# A fitted model's guesses for materials that may not exist

We ran ML-r2SCAN meta-GGA on TaAlCr5W2 in P21, monoclinic and found that its imaginary dielectric function ε2 (interband only) at 1 eV is 53.5.
We ran ML-r2SCAN meta-GGA on La2IrPtSi4 in Amm2, orthorhombic and found that its imaginary dielectric function ε2 (interband only) at 1 eV is 25.6.
When La3InTe2 in Immm, orthorhombic is calculated with ML-r2SCAN+rVV10, the imaginary dielectric function ε2 (interband only) at 1 eV is 21.4.
When Sc2Ga2Zn in Fdd2, orthorhombic is calculated with ML-r2SCAN meta-GGA, the imaginary dielectric function ε2 (interband only) at 1 eV is 35.5.
We ran ML-r2SCAN meta-GGA on ScMgAl in P-62m, hexagonal and found that its imaginary dielectric function ε2 (interband only) at 1 eV is 49.7.
When Ti3Ga2Co3 in Cmcm, orthorhombic is calculated with ML-r2SCAN meta-GGA, the imaginary dielectric function ε2 (interband only) at 1 eV is 35.1.
When Ta6CoGeSbPt5 in P4mm is calculated with ML-r2SCAN meta-GGA, the imaginary dielectric function ε2 (interband only) at 1 eV is 40.0.
When Sc2TaSn2 in P4/mbm is calculated with ML-r2SCAN meta-GGA, the imaginary dielectric function ε2 (interband only) at 1 eV is 27.2.